ML estimates (not calculations).

Crystal	Method	Remark	Ec − EF at the interface [eV]
monolayer antimonene on Ru(10-11)	ML-r2SCAN+rVV10 with HSE06 band edges	this method failed a lab check	0.95
Ru(0001)/ML GeS	ML-r2SCAN+rVV10 with HSE06 band edges	this method failed a lab check	0.87
Au(100)/ML GeSe	ML-r2SCAN+rVV10 with HSE06 band edges	this method failed a lab check	1.00
Cd(0001)/ML arsenene	ML-r2SCAN+rVV10 with HSE06 band edges	this method failed a lab check	0.49
Hf(0001)/ML arsenene	ML-r2SCAN+rVV10 with HSE06 band edges	this method failed a lab check	1.07
monolayer ZrSe2 on AuIn2(111)	ML-r2SCAN+rVV10 with HSE06 band edges	this method failed a lab check	0.24
Mg(10-10)/ML PdSe2	ML-r2SCAN+rVV10 with HSE06 band edges	this method failed a lab check	0.84
Re(0001)/ML WSe2	ML-r2SCAN+rVV10 with HSE06 band edges	this method failed a lab check	0.68
TiS2/ML BiOBr	ML-r2SCAN+rVV10 with HSE06 band edges	this method failed a lab check	1.07
Sn(101)/ML GeS	ML-r2SCAN+rVV10 with HSE06 band edges	this method failed a lab check	1.02
monolayer PbI2 on Tl(0001)	ML-r2SCAN+rVV10 with HSE06 band edges	this method failed a lab check	-0.43
PtTe2/ML HfSe2	ML-r2SCAN+rVV10 with HSE06 band edges	this method failed a lab check	0.22